1. ordered Si₀.₂Ge₀.₈Hf [I4/mmm, tetragonal]: ML-r2SCAN+rVV10 plasma frequency ω_p 3.96 eV
2. a-SiO₂/a-HfO₂ (oxide layer: 75% Ga + 25% Hg): ML-r2SCAN meta-GGA (remark: a learned potential made the glass; this method failed a lab check; the HfO2 is largely crystalline) threshold voltage shift -0.292 V